CrAs2 in C2/m
functional: ML-r2SCAN meta-GGA
reflectivity (633 nm): 49.5 %

Mn$_3$CuRh in Pnma
functional: ML-r2SCAN meta-GGA
reflectivity (633 nm): 57.2 %

InW$_2$ in Cmcm
functional: ML-r2SCAN meta-GGA
reflectivity (633 nm): 53.2 %

SrPd$_3$AgIn in P$\bar{6}$m2
functional: ML-r2SCAN meta-GGA
reflectivity (633 nm): 60.3 %

CuGa6Pd2 in C2/m
functional: ML-r2SCAN meta-GGA
reflectivity (633 nm): 67.9 %

InCrIrRu in Pmmm
functional: ML-r2SCAN meta-GGA
reflectivity (633 nm): 59.3 %

Ba$_3$Pu$_2$InSi$_{18}$Rh$_{38}$ in P4/nmm
functional: ML-r2SCAN meta-GGA
reflectivity (633 nm): 56.2 %

Ca$_4$BiAu$_3$ in P6$_3$/mmc
functional: ML-r2SCAN meta-GGA
reflectivity (633 nm): 56.1 %